Surrogate-model predictions

{"compound": "LaNbO4(110) (C2/c) covered by BiCuS2(001) (Pnma)", "method": "ML-predicted r2SCAN+rVV10", "work of separation (WoS) [J/m2]": 0.7}
{"compound": "YSi2(10-11) (P6/mmm) covered by MoC(10-10) (P-6m2)", "method": "ML-predicted r2SCAN+rVV10", "work of separation (WoS) [J/m2]": 2.76}
{"compound": "InSe(0001) (R3m) covered by CaMg2Sb2(0001) (P-3m1)", "method": "ML-predicted r2SCAN+rVV10", "work of separation (WoS) [J/m2]": 0.32}
{"compound": "Sc(0001)/Sc-ended ScB2(11−21) stack", "method": "ML-predicted r2SCAN+rVV10", "remark": "this method has passed no lab check, and failed one on pairs that react", "interfacial cleavage energy [J/m2]": 2.41}
{"compound": "P63/mmc Pr(0001) on R-3c Al2O3(0001)", "method": "ML-predicted r2SCAN+rVV10", "remark": "this method failed a lab check: work of separation", "work of separation (WoS) [J/m2]": 1.93}
{"compound": "Ge(100) (Fd-3m) covered by TaC(100) (Fm-3m)", "method": "ML-predicted r2SCAN+rVV10", "remark": "this method failed a lab check: work of separation", "work of separation (WoS) [J/m2]": 1.39}
{"compound": "AlN(10-10) (P6_3mc) covered by Ca2Ge(100) (Pnma)", "method": "ML-predicted r2SCAN+rVV10", "work of separation (WoS) [J/m2]": 1.67}
{"compound": "Ca(111) (Fm-3m) covered by CuTe(001) (Pmmn)", "method": "ML-predicted r2SCAN+rVV10", "work of separation (WoS) [J/m2]": 1.72}